Approximate values from a learned model for possibly hypothetical materials (not first-principles results):

[ML-DFT-r2SCAN] magnesium sulfide MgS₂ in Ia3̄d, (110) facet: valence band maximum below the vacuum level = 5.5 eV
[ML-r2SCAN+rVV10] antimony sulfide in R3̄m, (0001) facet: valence band maximum below the vacuum level = 5.9 eV